# Machine-learning estimates for known or invented materials

With ML-HSEsol, we obtain for Sr4SbCl5 (Immm, orthorhombic) a static dielectric constant of 8.2.

Calculations on Sr4Bi2PbO12 (P1, triclinic) with ML-DFT-r2SCAN yield a static dielectric constant of 15.4.